Approximate values from a learned model for materials that may not exist (not simulated directly)

With ML-r²SCAN, we obtain for TiMnRhSn (F-43m) (remark: without LO-TO splitting) a highest optical phonon frequency at Γ of 225 cm-1.

Calculations on Ba2DyNbO6 (Fm-3m) with ML-r²SCAN (remark: without LO-TO splitting) yield a highest optical phonon frequency at Γ of 815 cm-1.

With ML-r²SCAN, we obtain for tetragonal Ir2Mg3O6 (No. 79) (remark: without LO-TO splitting) a highest optical phonon frequency at Γ of 635 cm-1.

Calculations on PrLuCd3Se6 (P1) with ML-r2SCAN+rVV10 (remark: without LO-TO splitting) yield a highest optical phonon frequency at Γ of 212 cm-1.

Calculations on rhombohedral Ba5GeN2 (No. 160) with ML-r²SCAN (remark: without LO-TO splitting) yield a highest optical phonon frequency at Γ of 389 cm-1.

With ML-r2SCAN+U, we obtain for cubic Ca2PFeO6 (No. 225) (remark: without LO-TO splitting) a highest optical phonon frequency at Γ of 907 cm-1.

Calculations on monoclinic Fe11O16 (No. 9) with ML-r2SCAN+U (remark: without LO-TO splitting) yield a highest optical phonon frequency at Γ of 691 cm-1.

Calculations on monoclinic Li7RbSi2O8 (No. 12) with ML-r²SCAN (remark: without LO-TO splitting) yield a highest optical phonon frequency at Γ of 986 cm-1.

With ML-r²SCAN, we obtain for La3Hf2Pt6Au3 (Fd-3m) (remark: without LO-TO splitting) a highest optical phonon frequency at Γ of 183 cm-1.

With ML-r2SCAN+U+rVV10, we obtain for orthorhombic OsMoThO6 (No. 18) (remark: without LO-TO splitting) a highest optical phonon frequency at Γ of 776 cm-1.

With ML-r2SCANh, we obtain for monoclinic AgAl2LiSe4 (No. 4) (remark: without LO-TO splitting) a highest optical phonon frequency at Γ of 409 cm-1.

With ML-r²SCAN, we obtain for Fe2Se3N (Pm) (remark: without LO-TO splitting) a highest optical phonon frequency at Γ of 816 cm-1.

Calculations on orthorhombic TlRb3TeS6 (No. 33) with ML-r2SCANh (remark: without LO-TO splitting) yield a highest optical phonon frequency at Γ of 405 cm-1.

Calculations on MgPbO3 (C2) with ML-PBE0 (remark: without LO-TO splitting) yield a highest optical phonon frequency at Γ of 603 cm-1.

With ML-r²SCAN, we obtain for monoclinic Ta2Sc2Pm2Sr3BaO15 (No. 12) (remark: without LO-TO splitting) a highest optical phonon frequency at Γ of 830 cm-1.

With ML-r²SCAN, we obtain for monoclinic AgClO4·H2O (No. 15) (remark: without LO-TO splitting) a highest optical phonon frequency at Γ of 3573 cm-1.